## Al15Fe7In2Sb24 (P3121)
ML-r²SCAN with spin–orbit coupling results
magnitude of the conduction-band spin splitting: 1.5 meV

## B2O6Sr2Zn (C2/m)
ML-r²SCAN with spin–orbit coupling results
magnitude of the conduction-band spin splitting: 0.0 meV

## Ba2Br16CeIn4Pa (P-1)
ML-r²SCAN with spin–orbit coupling results
magnitude of the conduction-band spin splitting: 0.0 meV

## CaCdSe2 (R3m)
ML-r²SCAN with spin–orbit coupling results
magnitude of the conduction-band spin splitting: 0.0 meV

## C18H16Cl2 (P-1)
ML-r²SCAN with spin–orbit coupling results
magnitude of the conduction-band spin splitting: 0.0 meV

## Br6H2Tc (C2/c)
ML-r²SCAN with spin–orbit coupling results
magnitude of the conduction-band spin splitting: 0.0 meV

## O16Rb2ScW4Y (P-3m1)
ML-r²SCAN with spin–orbit coupling results
magnitude of the conduction-band spin splitting: 0.0 meV

## Ce3Ge3Hf3O20Zr (P1)
ML-r²SCAN with spin–orbit coupling results
magnitude of the conduction-band spin splitting: 12.8 meV